ML-r²SCAN gives Mg<sub>6</sub>PtTe<sub>2</sub> [P-62m] a shear modulus G of 20 GPa.

ML-r²SCAN predicts that Ba<sub>3</sub>N<sub>4</sub>Si<sub>2</sub> [Imma] has a shear modulus G of 31 GPa.

ML-PBEsol gives BeO<sub>3</sub>Zn<sub>2</sub> [Cmc2<sub>1</sub>] a shear modulus G of 64 GPa.

ML-r²SCAN gives Ga<sub>2</sub>OsTh [Pnma] a shear modulus G of 58 GPa.